glassy Ge5Si36Se12S47 (at.%) by ML-r2SCAN+rVV10 (remark: a learned potential made the glass) => mass density 2.32 g/cc
amorphous Y64Ti18Ta13Sc5 oxide by ML-r2SCAN+rVV10 (remark: a learned potential made the glass) => Young's modulus E 117 GPa
Sr3YCrO6 (R-3c) by ML-r2SCAN+U => bulk modulus B 116 GPa
YAsO3 (P2_1/m) by ML-HSE06 => formation energy per atom -2.52 eV atom⁻¹